Surrogate-model predictions

TiB2(0001)/AlB2-type YSi2(11-20) stack
functional: ML-predicted r2SCAN+rVV10
work of separation W_sep: 3.46 J/m^2

NbB2(0001)/Al4CO4(110) stack
functional: ML-predicted r2SCAN+rVV10
remark: this method failed a lab check: work of separation
work of separation W_sep: 1.51 J/m^2

Pm-3m VTc(100) on R-3m KPrS2(10-14)
functional: ML-predicted r2SCAN+rVV10
remark: this method failed a lab check: work of separation
work of separation W_sep: 1.6 J/m^2

VNi3(001)/SrRuO3(010) stack
functional: ML-predicted r2SCAN+rVV10
work of separation W_sep: 4.81 J/m^2

Si-ended W5Si3(110)–Rh(001) interface
functional: ML-predicted r2SCAN+rVV10
remark: this method has passed no lab check, and failed one on pairs that react
work of separation W_sep: 4.9 J/m^2

Im-3m Li(110) on I4/mcm Mo5Si3(110)
functional: ML-predicted r2SCAN+rVV10
work of separation W_sep: 2.36 J/m^2

Mg(10-10)/Cr5B3(112) stack
functional: ML-predicted r2SCAN+rVV10
work of separation W_sep: 2.89 J/m^2

cubic BN(111)B/InF3(0001) stack
functional: ML-predicted r2SCAN+rVV10
work of separation W_sep: 2.36 J/m^2

Cmcm FeAl6(100) on Fm-3m ZrO2(110)
functional: ML-predicted r2SCAN+rVV10
remark: this method failed a lab check: work of separation
work of separation W_sep: 2.01 J/m^2

FeNi3(100)/Mo3Te4(10-11) stack
functional: ML-predicted r2SCAN+rVV10
work of separation W_sep: 2.08 J/m^2

Ca3BiN(100)/CaTe(100) stack
functional: ML-predicted r2SCAN+rVV10
work of separation W_sep: 0.73 J/m^2

Cmc21 Ca3Ti2O7(110) on Fm-3m Li2O(111)
functional: ML-predicted r2SCAN+rVV10
work of separation W_sep: 0.82 J/m^2

TiAl(110)/TiW(100) [bcc (100)] stack
functional: ML-predicted r2SCAN+rVV10
work of separation W_sep: 3.32 J/m^2

Cu3Ge(001)/ZrC(100) stack
functional: ML-predicted r2SCAN+rVV10
work of separation W_sep: 2.14 J/m^2

CuAu(101) on OsO2(101) (rutile structure)
functional: ML-predicted r2SCAN+rVV10
remark: this method has passed no lab check, and failed one on pairs that react
work of separation W_sep: 1.62 J/m^2

Sn(101)/AgGaTe2(110) stack
functional: ML-predicted r2SCAN+rVV10
remark: this method failed a lab check: work of separation
work of separation W_sep: 0.6 J/m^2

MgB2(10-10)/tetragonal BaTiO3(100) stack
functional: ML-predicted r2SCAN+rVV10
remark: this method failed a lab check: work of separation
work of separation W_sep: 2.75 J/m^2

ScPt(110)/YB12(111) stack
functional: ML-predicted r2SCAN+rVV10
work of separation W_sep: 3.91 J/m^2

R-3m Pt2Te3(0001) on Fd-3m Fe3O4(111)
functional: ML-predicted r2SCAN+rVV10
work of separation W_sep: 0.75 J/m^2

Fddd TiSi2(111) on P63/mmc Hf2S(0001)
functional: ML-predicted r2SCAN+rVV10
work of separation W_sep: 3.75 J/m^2

B-ended HfB2(0001)–Zr(0001) interface
functional: ML-predicted r2SCAN+rVV10
remark: this method has passed no lab check, and failed one on pairs that react
work of separation W_sep: 7.8 J/m^2

ZnRh2O4(100)/As2O5(100) stack
functional: ML-predicted r2SCAN+rVV10
work of separation W_sep: 2.04 J/m^2

NbRu(111)/SrHBr(001) stack
functional: ML-predicted r2SCAN+rVV10
remark: this method failed a lab check: work of separation
work of separation W_sep: 0.77 J/m^2

Y2C(0001)/Cu2ZnSiS4(010) stack
functional: ML-predicted r2SCAN+rVV10
remark: this method failed a lab check: work of separation
work of separation W_sep: 1.57 J/m^2